Crystal	Symmetry	System	Method	Result
calcium fluoride hydride (CaHF)	Pmn2_1	-	ML-r²SCAN	electron effective mass 0.89 electron masses
CaAg2O4	I41/amd	(110) surface	ML-RPBE	adsorption energy of O by RPBE 2.78 eV